A fitted model's guesses for known or invented materials.

Formula  Space group  Theory  Remark  Result
La0.5Bi0.5ScO3/CaZrO3 interface, pseudomorphic on K0.5Ag0.5NbO3(001)  -  an ML model of a dielectric-dependent hybrid with spin–orbit coupling  this method failed a lab check  valence band lineup (La0.5Bi0.5ScO3 measured from CaZrO3) 1.3 eV
Ca6Ac2GeO11  No. 186  ML-HSE06  -  estimated E_g 4.2 eV